CsPd₂Bi₂ (C2/m, monoclinic), neutral Pd vacancy (VPd), Pd-rich conditions / ML-r2SCAN+rVV10 / energy of formation 0.74 eV
Y₂Ti₄ZnCd₃Ag (Pmm2, orthorhombic), neutral Ti vacancy (VTi), Ti-rich conditions / ML-DFT (r2SCAN) / energy of formation 1.44 eV